Machine-learning estimates for real and hypothetical materials (not calculations)

ML-r2SCAN+rVV10 shifted to the HSE06 gap run on Ba2AlSbSe5 (space group Cmc2_1, orthorhombic) finished: predicted absorption onset relative to the band gap = 0.373 eV
ML-r2SCAN+rVV10 run on Sr2RhTe (space group R-3m, rhombohedral) finished: imaginary dielectric function ε2 (interband only) at 3 eV = 7.44
ML-r2SCAN shifted to the HSE06 gap run on Sr3MgSb2O9 (space group P-3m1) finished: n at 589 nm = 1.92
ML-r²SCAN run on Sr3N2 (space group Ia-3, cubic) finished: splitting between the lowest and second-lowest conduction bands = 1.29 eV
ML-r2SCAN+rVV10 shifted to the HSE06 gap run on K2RbMnCr2Te3 (space group R3m, rhombohedral) finished: energy at which direct absorption first reaches 10 per micrometre = 1.97 eV
ML-r²SCAN run on Se4Rh5Al (space group P4/mmm, tetragonal) finished: imaginary dielectric function ε2 (interband only) at 5 eV = 5.93
ML-r2SCAN+rVV10 shifted to the HSE06 gap run on Na8Si6Te9Se3 (space group P2_12_12_1, orthorhombic) finished: photovoltaic efficiency limit of a 0.5 μm film from direct optical transitions = 10.8 %
ML-r2SCAN+U run on Na2Pb2F7 (space group Fd-3m, cubic) finished: elastic constant C12 = 40 GPa